compound & symmetry & case & theory & remark & result \\
\hline
Ta2O5(CO2) & P21/c & - & ML-r²SCAN and r²SCAN+rVV10 & - & static dielectric constant 25.0 \\
face-centered cubic Rh (100) on rhombohedral CaCN₂ (011̄2) & - & - & ML-r²SCAN+rVV10 with HSE06 band edges & this method failed a lab check & electron barrier 2.61 eV \\
hexagonal YGeAu & P6̄2m & (112̄1) facet & ML-RPBE & - & adsorption energy of H by RPBE -0.35 eV \\
film of NiAl (110) on NiGe (210) (MnP structure) & - & - & ML-r²SCAN+rVV10 & this method failed a lab check & work of separation 2.44 J/m² \\
Co & P63/mmc & dilute Cu solute & ML-r2SCAN & - & heat of solution from its element 0.42 eV \\
tetragonal MgCs₂SiS₄ & I4̄2m & - & ML-r2SCAN & - & electronic permittivity 3.65 \\
Ta4Mo3Os & Pmmm & (021) surface & ML-RPBE & - & adsorption energy of H by RPBE -0.81 eV \\
orthorhombic Rh₁₇Nb₄Te₄ & Amm2 & (100) facet & ML-PBEsol & - & work function 4.37 eV \\
orthorhombic Mg₄GeP & Cmcm & - & ML-r2SCAN & - & plasma frequency 3.46 eV \\
Gd3BiO6 & R-3 & - & ML-r²SCAN, quasi-harmonic to first order & - & mean linear thermal expansion at 300 K by r2SCAN 7.3 10⁻⁶/K \\
AlGaAs (Al fraction 0.25)/GaAs heterojunction on a (110) GaAs substrate & - & - & ML-HSE06 + SOC & this method failed a lab check & electron barrier from the first layer into the second -0.18 eV \\
triclinic CsC₄O₃Cl₂H₄I & P1̄ & - & ML-r2SCAN & without LO-TO splitting & highest zone-center phonon frequency 3182 cm-1 \\